Surrogate-model predictions

| Formula | Space group | System | Method | Remark | Result |
|---|---|---|---|---|---|
| bixbyite diindium trioxide | Ia-3 | Sn–Cl complex (Sn_In–Cl_O) | ML-estimated hybrid DFT (HSE06) | - | binding energy Eb (Cl_O⁺¹ + Sn_In⁺¹ ⇌ (Cl_O–Sn_In)⁺², isolated defects minus complex) -0.67 eV |
| A-lanthanum sesquioxide | - | Zn–Cu complex (Zn_La–Cu_La) | estimated hybrid DFT (HSE06) | shallow levels aren't counted | (-3/-2) charge transition level above the VBM 2.06 eV |
| monoclinic indium gallium zinc oxide | P2/m | Asᵢ diffusion, ordered crystalline, charge state -1 | ML-estimated DFT (r2SCAN) | - | migration barrier 0.77 eV |
| theta-aluminum(III) oxide | - | Li–O complex (Liᵢ–O_Al) | ML-estimated hybrid DFT (HSE06) | shallow levels aren't counted | (+2/+3) charge transition level above the VBM 0.07 eV |
| rutile tin(IV) oxide | P4₂/mnm | Sn–Cu complex (Snᵢ–Cuᵢ) | estimated hybrid DFT (HSE06) | - | binding energy Eb (Cuᵢ⁺¹ + Snᵢ⁺² + e⁻ ⇌ (Cuᵢ–Snᵢ)⁺², isolated defects minus complex) 0.18 eV |
| alpha-quartz silicon(IV) oxide | - | N–Zn complex (Nᵢ–Zn_Si) | ML-hybrid DFT (HSE06) | shallow levels aren't counted | (0/+1) charge transition level above the VBM 1.81 eV |
| monoclinic HfO2 | P21/c | vacancy of Hf next to interstitial Co | ML-predicted hybrid DFT (HSE06) | - | binding energy Eb (v_Hf⁻⁴ + Coᵢ⁺¹ ⇌ (v_Hf–Coᵢ)⁻³, isolated defects minus complex) 2.9 eV |
| diamond cubic elemental silicon | - | Pd–Mg complex (Pd_Si–Mg_Si) | estimated hybrid DFT (HSE06) | - | binding energy Eb (neutral pair from neutral constituents, isolated defects minus complex) 2.17 eV |
| beta-gallium sesquioxide | C2/m | O–La complex (Oᵢ–La_Ga) | ML-estimated hybrid DFT (HSE06) | - | binding energy Eb (La_Ga⁰ + Oᵢ⁻² ⇌ (La_Ga–Oᵢ)⁻², isolated defects minus complex) 0.96 eV |
| 2H-aluminium nitride | - | Te–O complex (Te_N–O_N) | surrogate hybrid DFT (HSE06) | shallow levels aren't counted | (+2/+3) charge transition level above the VBM 0.14 eV |
| cubic diamond (carbon) | - | O–Fe complex (Oᵢ–Fe_C) | ML-estimated hybrid DFT (HSE06) | - | binding energy Eb (Fe_C⁺¹ + Oᵢ⁰ ⇌ (Fe_C–Oᵢ)⁺¹, isolated defects minus complex) 2.12 eV |
| rutile titanium(IV) oxide | P4₂/mnm | Sb–As complex (Sb_Ti–As_O) | estimated hybrid DFT (HSE06) | shallow levels aren't counted | (+2/+4) charge transition level below the CBM 1.63 eV |
| zinc-blende GeSi | - | S–Mg complex (S_Ge–Mg_Ge), alloy in an ordered configuration | ML-hybrid DFT (HSE06) | shallow levels aren't counted | (-1/0) charge transition level above the VBM 1.07 eV |
| 4H-carborundum | - | Cl–Cl complex (Cl_C–Cl_C) | ML-hybrid DFT (HSE06) | - | binding energy Eb (Cl_C⁺¹ + Cl_C⁺² ⇌ (Cl_C–Cl_C)⁺³, isolated defects minus complex) 0.07 eV |
| CuAu-type As₂GaIn | - | Si–B complex (Si_Ga–B_In), alloy in an ordered configuration | surrogate hybrid DFT (HSE06) | - | binding energy Eb (neutral pair from neutral constituents, isolated defects minus complex) -0.07 eV |
| TeZn | - | pair made of the nitrogen interstitial and a potassium dopant on a zinc site | ML-hybrid DFT (HSE06) | shallow levels aren't counted | (-1/0) charge transition level below the CBM 1.62 eV |
| wurtzite GaN | P63mc | Ca on Ga's site next to Y on Ga's site | ML-hybrid DFT (HSE06) | shallow levels aren't counted | (-1/0) charge transition level above the VBM 0.55 eV |
| beta-trisilicon tetranitride | - | Si–P complex (Si_N–P_N) | ML-hybrid DFT (HSE06) | - | binding energy Eb (P_N⁰ + Si_N⁺¹ ⇌ (P_N–Si_N)⁺¹, isolated defects minus complex) 0.89 eV |
| rutile GeO2 | P42/mnm | S on O's site next to a vacancy of O | surrogate hybrid DFT (HSE06) | shallow levels aren't counted | (0/+2) charge transition level above the VBM 2.76 eV |
| cubic indium monophosphide | F-43m | v_In-mediated Na_In diffusion, zinc-blende, charge state -5 | ML-DFT (r2SCAN) | - | migration barrier 1.74 eV |
| BN | F-43m | Cu migration by the interstitial mechanism, zinc-blende, charge 0 | estimated hybrid DFT (HSE06) | - | migration barrier 0.58 eV |
| rhombohedral lanthanum aluminium oxide | - | Y–Na complex (Y_La–Na_La) | ML-predicted hybrid DFT (HSE06) | shallow levels aren't counted | (+1/+2) charge transition level below the CBM 5.3 eV |
| zinc-blende gallium monoarsenide | - | H–Na complex (Hᵢ–Na_Ga) | ML-predicted hybrid DFT (HSE06) | - | binding energy Eb (Na_Ga⁻² + Hᵢ⁺¹ ⇌ (Na_Ga–Hᵢ)⁻¹, isolated defects minus complex) 1.3 eV |
| cubic yttrium sesquioxide | Ia-3 | Tiᵢ diffusion, bixbyite, charge state +1 | ML-DFT (r2SCAN) | - | migration barrier 1.92 eV |
| hexagonal beryllium monoxide | P6₃mc | Srᵢ diffusion, wurtzite, charge state +2 | ML-hybrid DFT (HSE06) | - | migration barrier 1.52 eV |
| monoclinic hafnium zirconate | Pc | O–Mg complex (O_Zr–Mg_Hf), alloy in an ordered configuration | ML-hybrid DFT (HSE06) | shallow levels aren't counted | (-6/-4) charge transition level above the VBM 4.49 eV |
| cubic red copper oxide | Pn-3m | Caᵢ diffusion, cuprite, charge state +2 | ML-DFT (r2SCAN) | - | migration barrier 0.3 eV |
| orthorhombic titanium disilicide | Fddd | v_Si-mediated Ru_Si diffusion, C54 | surrogate DFT (r2SCAN) | - | migration barrier 1.6 eV |
| monoclinic zirconium(IV) oxide | P2₁/c | Na–C complex (Na_Zr–C_O) | estimated hybrid DFT (HSE06) | shallow levels aren't counted | (-3/-2) charge transition level above the VBM 3.88 eV |
| 2H-moly disulfide | P6₃/mmc | vacancy–Be complex (v_Mo–Be_Mo) | ML-predicted hybrid DFT (HSE06) | - | binding energy Eb (Be_Mo⁻¹ + v_Mo⁻¹ ⇌ (Be_Mo–v_Mo)⁻², isolated defects minus complex) 1.32 eV |
| SeZn | - | pair made of the chromium interstitial and a boron dopant on a zinc site | ML-estimated hybrid DFT (HSE06) | - | binding energy Eb (B_Zn⁺¹ + Crᵢ⁺² ⇌ (B_Zn–Crᵢ)⁺³, isolated defects minus complex) -0.4 eV |
| wurtzite ZnO | P63mc | Cl on O's site next to Zn on O's site | ML-estimated hybrid DFT (HSE06) | shallow levels aren't counted | (+3/+5) charge transition level above the VBM 0.51 eV |